# ML estimates (not first-principles results)

When double-layer Ni2FeTe2 is calculated with ML-r2SCAN+rVV10 (remark: this method failed a lab check), the work of separation is 0.395 J/m².
We ran ML-r2SCAN+U on La2CoLuO6 in P21/c, No. 14 and found that its hole mass is 5.3 m_e.